Estimates, from a fitted model

ML-estimated ε_∞:
Zn7Sb10Cl8O18 | 3.90
Cd2RuF8 | 2.54
monoclinic Na2Zn3Se4 [P2/c] | 5.2
Sr2CuBr0.7Cl1.3O2 | 4.29
cubic ZnLa2S4 [Fd-3m] | 6.1
SrCe3S7 | 7.2
SmV3O9 | 4.21
SrMnH4 | 4.43
Sc2V3WO10 | 5.8
Ba2CaSe3 | 4.90
Cs2GeH14S10 | 3.14
NaZr6C2N11 | 6.3
Sr2SnSiN4 | 4.97
Ba3SrFe2GeO9 | 3.93
Rb3Fe2Cl9 | 3.46
Pt3N4 | 14.6